These notes report only estimates from a machine-learned model of what the named methods would give, not calculations or measurements. Some random noise has been added.

For a single B interstitial at the interface of ZrMo2 on SiGe(110) (remark: an idealized interface), the ML-estimated r2SCAN segregation energy (negative when the best interface site is more stable than a site inside the semiconductor) is about -3.7 eV.
Our ML-estimated r2SCAN estimate of the interface segregation energy for a single Na interstitial at the plane of contact between Cr and Si(001) (remark: an idealized interface) is -1.76 eV.
The predicted interfacial dopant segregation energy for a single Al atom replacing Si at the TaGe2/Si(110) interface (remark: an idealized interface), using ML-estimated r2SCAN, is -1.4 eV.
According to ML-estimated r2SCAN, the segregation energy (energy change on moving the dopant from inside the semiconductor to its most stable interface site) for Al on a host lattice site at the SiGe(001) face beneath a layer of Mg (remark: an idealized interface) equals -1.68 eV.
The segregation energy obtained with ML-estimated r2SCAN for the O interstitial at the interface of SrGe on Si(110) (remark: an idealized interface) is -1.7 eV.
For an interstitial H atom at the junction of Ta2B (relaxed from COD 1511330) and Si(111) (remark: an idealized interface), the segregation energy (dopant energy at the best interface site minus that inside the semiconductor) at the ML-estimated r2SCAN level of theory is -1.05 eV.
The ML-estimated r2SCAN number for the interfacial dopant segregation energy of one Mn atom in an interstitial position sitting between the Fe3Si (D03) film and the SiGe(110) surface (remark: an idealized interface) is -3.1 eV.
With ML-estimated r2SCAN, the interfacial segregation energy for a single Be atom replacing Si at the buried interface of ZrGe-covered SiGe(110) (remark: an idealized interface) is about -2.11 eV.
Applied to amorphous Zr0.9Al0.1O1.95 on Si(001) with substitutional Ga at the interface (remark: an idealized interface; a learned potential made the glass), ML-estimated r2SCAN gives the dopant segregation energy as about 0.04 eV.
In ML-estimated r2SCAN, the segregation energy (negative when the best interface site is more stable than a site inside the semiconductor) associated with Be on a host lattice site at the interface that Si(110) forms with Ti2Cu3 (remark: an idealized interface) is about -1.9 eV.
For a single Mo interstitial sitting between the Ir (fcc) film and the Si(111) surface (remark: an idealized interface), we find the ML-estimated r2SCAN segregation energy to be -1.7 eV.
